crystal	space group	theory	predicted band gap [eV]
Cs2KZrSF5	I4mm	ML-HSE06	5.11
monoclinic Cs2HgZn2Se4	No. 12	ML-HSE06	1.81
MgMn2S3	Cmcm	ML-HSE06+D3	3.07
monoclinic CsAlSe2	No. 15	ML-HSE06	3.85